Properties predicted by machine learning for real and hypothetical materials

| compound | space group | theory | bulk elastic modulus [GPa] |
|---|---|---|---|
| ScGeNbO6 | P2_1/c | ML-r2SCAN meta-GGA | 193 |
| PdMnZr4 | P4/mcc | ML-r2SCAN meta-GGA | 103 |
| Rh15Cu48Cr | Fmm2 | ML-r2SCAN meta-GGA | 181 |
| IrAg4Sc2Si4 | Fmmm | ML-r2SCAN meta-GGA | 119 |